Learned estimates of DFT results for possibly hypothetical materials.

ML-HSE06 with spin–orbit coupling run on ZnS0.3125Se0.1875Te0.5/GaAs1−xSbx (x = 0.125) interface on GaP0.625Sb0.375(110) (remark: this method failed a lab check) finished: VBO (first layer − the second layer) = -0.6 eV